1. Ni2Fe3Be3Ti4B9 (P6_3/mmc, #194): ML-r²SCAN predicted band-gap energy 0.00 eV
2. CoH2Cl2 (C2/m): ML-r2SCAN+U+rVV10 predicted band-gap energy 3.06 eV
3. C18H28CuN6O10 (P-1, #2): ML-r2SCAN+rVV10 predicted band-gap energy 1.76 eV
4. strontium palladium hydride Sr2PdH4 (Pnma, #62): ML-r2SCAN+rVV10 predicted band-gap energy 1.89 eV
5. Y10In3La3 (P-62m): ML-PBEsol predicted band-gap energy 0.00 eV
6. MnGaIn2 (Fm-3m): ML-r²SCAN predicted band-gap energy 0.00 eV
7. yttrium iodide Y2I9 (P-3m1, #164): ML-r2SCAN+rVV10 predicted band-gap energy 0.04 eV
8. lithium magnesium zinc phosphide Li2MgZnP2 (I-42d, #122): ML-r²SCAN predicted band-gap energy 1.77 eV